# A fitted model's guesses for possibly hypothetical materials (not first-principles results)

With ML-r2SCAN with HSE06 band edges, we obtain for the point defect H_{i} in barium arsenate (R-3m, no. 166) (in the growth that favours it most) (remark: further charges may be stable) a formation energy ΔEf with the Fermi level at the center of the bandgap of 0.87 eV.

Calculations on Ia-3 La2O3 (110)/Fm-3m Pd (100) with ML-r2SCAN+rVV10 (remark: this method failed a lab check) yield an ideal work of separation of 1.56 J/m².